Neither calculated nor measured, every value below is a machine-learned model's estimate of what the named method would find. Some random noise has been added.

Within the ML-estimated HSE06 approximation, the interstitial detachment energy (cost of moving the added interstitial far from the cluster, all species neutral) for silicon containing the Ta_i defect attached to a vacancy whose nearest neighbours include one P takes the value about 3.29 eV.
Next is the As3InV cluster in Si (Fd-3m), where ML-estimated HSE06 puts the total association energy (energy released when the vacancy and all dopants come together, all species neutral) at 6.9 eV.
Modelling the complex formed when interstitial Cr joins a single Mg4V defect in germanium with ML-estimated HSE06, one finds that the incremental binding energy (separate cluster and interstitial minus the combined complex, all neutral) is 2.1 eV.
If you need the interfacial work of separation (both surfaces relaxed, impurity retained by the one that binds it more strongly) for the RuAl(110)/tungsten carbide-type MoC(10-10) stack with Mg at 0.25 monolayer coverage between the layers (remark: not checked against measurements), ML-estimated r2SCAN gives 1.8 J/m².
